Compound & Symmetry & System & Method & Remark & Donor level (+1/0) above E_v [eV] \\
\hline
MgCd3Te4 & I-42m & Cr on Mg's site & ML-r²SCAN+rVV10 with HSE06 band edges & further charges may be stable & 0.42 \\
HgCdMg₂Ge₄As₄S₄ & No. 82 & V_As defect & ML-DD-RSH-CAM & further charges may be stable & 0.47 \\
NiMgK₂Si₂O₇ & No. 149 & Sr_K defect & ML-r²SCAN with HSE06 band edges & further charges may be stable & 4.81 \\
ScSb₃Te₆ & No. 166 & Mn_Sc defect & ML-r²SCAN+rVV10 with HSE06 band edges & further charges may be stable & 0.10 \\
KMg3GeAs & P21/c & K vacancy & ML-HSE06 & further charges may be stable & 0.01 \\
CaO & Fm-3m & Cl on O's site & ML-r²SCAN with HSE06 band edges & further charges may be stable & 5.33 \\
PdZnSr₂O₅ & No. 36 & F_O defect & ML-HSE06 & further charges may be stable & 1.18 \\
TaTlO₄ & No. 15 & W_Ta defect & ML-HSE06 & further charges may be stable & 2.86 \\
BiRuSe & P21/c & F on Se's site & ML-HSE06 & further charges may be stable & 0.46 \\
SnTiCa₂Si₂O₁₀ & No. 2 & P_Si defect & ML-HSE06 & further charges may be stable & 3.96 \\
YF₃ & No. 167 & V_F defect & ML-HSE06 & further charges may be stable & 7.51 \\
SnMg₂SiP₄ & No. 82 & Co_Sn defect & ML-r²SCAN with HSE06 band edges & further charges may be stable & 0.52 \\
AlCdSbS & No. 160 & Si_Al defect & ML-DD-RSH-CAM & further charges may be stable & 1.23 \\
Zn₃SeS₂ & No. 43 & Se_Zn defect & ML-DD-RSH-CAM & further charges may be stable & 1.12 \\
Ga₄CdAs₄S & No. 160 & Si_Ga defect & ML-r²SCAN with HSE06 band edges & further charges may be stable & 1.26 \\
PrOBr & No. 129 & Br_O defect & ML-r²SCAN+rVV10 with HSE06 band edges & further charges may be stable; 4f levels left out & 4.95 \\